# Properties predicted by machine learning for known or invented materials (not calculations)

[ML-DD-RSH-CAM] In2S3 (I41/amd), S on In's site (remark: further charges may be stable): trap level E_t − E_v (+/0) = 1.49 eV
[ML-DFT-HSE06] MgBaTe2 (P-4m2), Ba on Te's site (remark: further charges may be stable): trap level E_t − E_v (+/0) = 2.07 eV